ML-HSE06 gives LiYCr$_3$Ge$_2$O$_9$ (space group Pmc2$_1$, #26) an estimated band gap E$_g$ of 3.24 eV.
ML-r2SCAN+rVV10 gives Zr-terminated SrZrO$_3$ (101) (orthorhombic perovskite type) covered by CuAu (101) (remark: this method failed a lab check) a work of separation of 1.15 J/m2.
ML-r2SCAN+rVV10 predicts that Pt$_5$InP (space group P4/mmm, #123) has a heat of formation of -0.52 eV/atom.
ML-r²SCAN predicts that V3Pd on InAs(001) has an interfacial energy per unit area (γ$_{int}$) of 0.53 J/m2.
ML-r²SCAN predicts that the K_Rh + Rh_K antisite pair in KAgRhF6 (space group P-1) (charge: 0) has a formation energy of a pair of neighbouring anti-site defects of 3.14 eV.
ML-HSE06 predicts that TiNiPb (space group F$\bar{4}$3m, #216) has an estimated band gap E$_g$ of 0.59 eV.
ML-r²SCAN predicts that amorphous La$_{22}$Ga$_{18}$O$_{60}$ (remark: a learned potential made the glass) has an energy of formation (E$_{form}$) of -2.98 eV/atom.
ML-r2SCAN+rVV10 with HSE06 band edges gives a cubic Xe (111)/orthorhombic Ca$_3$SiO (110) junction, coincidence cell 2 a VBO (Xe relative to Ca$_3$SiO) of -5.85 eV.
ML-r²SCAN gives Hf$_5$MnSb$_2$ (space group I4/mcm, #140) a plasma energy of 2.62 eV.
ML-HSE06 predicts that NiClF(11$\bar{2}$3) (space group R3m, #160) (from the bulk band edges) has an ionisation energy of 8.34 eV.
ML-r²SCAN predicts that ZnAl$_2$GeN$_4$ (space group P$\bar{1}$, #2) has a static dielectric constant κ of 9.1.
ML-r²SCAN gives a neutral Mg-site vacancy in Mg$_3$Ni$_2$Al (space group Fd$\bar{3}$m, #227) (Mg-rich conditions) a defect formation enthalpy ΔH$_f$ of 1.77 eV.